Machine-learning estimates, not calculations

baddeleyite-type hafnium oxide, pair made of scandium at the hafnium position and tantalum at the hafnium position (Sc_{Hf}–Ta_{Hf}) | ML-predicted HSE06 | E_bind for Sc_{Hf}[-] + Ta_{Hf}[+] → (Sc_{Hf}-Ta_{Hf})[0] (positive means attraction) 0.29 eV